Hf1 P2 S6 Zn1 [P2/m] | ML-r2SCAN+rVV10 | Debye temperature 244 K
SbSI [Pnma] | ML-r2SCAN+rVV10 | Debye temperature 165 K
Ag2 Cr1 Se4 [P-42m] | ML-r2SCAN+rVV10 | Debye temperature 129 K
Ba1 Mg1 Y2 [I4/mmm] | ML-r²SCAN | Debye temperature 199 K
Ir6 Ni5 Ti1 [Immm] | ML-r²SCAN | Debye temperature 407 K
Ta3Sc2 [I4/mmm] | ML-r²SCAN | Debye temperature 268 K
Cr1 Nb14 V1 [P63/m] | ML-r²SCAN | Debye temperature 250 K
Rb4CaCu3O9 [Pm-3n] | ML-r²SCAN | Debye temperature 343 K